1. MgCo2FeB (P4/mmm): ML-DFT-r2SCAN plasma frequency 2.4 eV
2. InRh5P (P4/mmm): ML-DFT-r2SCAN plasma frequency 4.7 eV
3. tetragonal CaLaMgCu (#99): ML-DFT-r2SCAN plasma frequency 3.5 eV
4. NbCu3Zn2 (P4/mmm): ML-DFT-r2SCAN plasma frequency 6.6 eV
5. triclinic V$_{2}$Pt$_{5}$S$_{5}$ (#2): ML-r2SCAN+rVV10 plasma frequency 1.7 eV
6. rhombohedral Mg$_{41}$Ga$_{29}$Ag$_{7}$Pd (#166): ML-DFT-r2SCAN plasma frequency 3.8 eV
7. tetragonal CuRh$_{2}$Ga (#123): ML-DFT-r2SCAN plasma frequency 5.6 eV
8. trigonal LaTiNb$_{2}$GaGe$_{3}$ (#157): ML-DFT-r2SCAN plasma frequency 2.1 eV
9. orthorhombic Sr$_{9}$Zr$_{9}$Sc$_{4}$Pd$_{2}$ (#38): ML-DFT-r2SCAN plasma frequency 1.5 eV
10. hexagonal Sr$_{9}$La$_{8}$Te$_{4}$PIr$_{6}$ (#189): ML-r2SCAN+rVV10 plasma frequency 1.6 eV
11. tetragonal RhPd$_{2}$In$_{4}$ (#139): ML-DFT-r2SCAN plasma frequency 5.9 eV
12. monoclinic Ti$_{6}$CS$_{2}$ (#14): ML-DFT-r2SCAN plasma frequency 2.0 eV
13. Lu2AsIr2C3 (P-62m): ML-DFT-r2SCAN plasma frequency 3.5 eV
14. Y4Fe2AgAu (Ibam): ML-DFT-r2SCAN plasma frequency 2.8 eV
15. Pd2Cu5Ga (P4/mmm): ML-DFT-r2SCAN plasma frequency 6.1 eV
16. tetragonal Ta$_{2}$Ti$_{10}$Al$_{6}$Ga$_{24}$Rh$_{3}$ (#123): ML-DFT-r2SCAN plasma frequency 2.9 eV
17. tetragonal Cu$_{4}$CrSe$_{4}$ (#121): ML-DFT-r2SCAN plasma frequency 1.8 eV
18. orthorhombic Pd$_{5}$As$_{3}$ (#62): ML-r2SCAN+rVV10 plasma frequency 3.2 eV
19. orthorhombic CoRhAs (#62): ML-DFT-r2SCAN plasma frequency 2.3 eV
20. tetragonal Ag$_{2}$AuIn (#139): ML-DFT-r2SCAN plasma frequency 8.3 eV
21. trigonal Y$_{3}$Fe$_{8}$Bi (#156): ML-DFT-r2SCAN plasma frequency 1.8 eV
22. monoclinic NiAu$_{2}$ (#12): ML-DFT-r2SCAN plasma frequency 5.1 eV
23. hexagonal Ba$_{2}$SrMg$_{7}$Al$_{35}$Ga$_{16}$ (#194): ML-DFT-r2SCAN plasma frequency 3.9 eV
24. cubic ZrMgAg$_{2}$ (#225): ML-DFT-r2SCAN plasma frequency 4.3 eV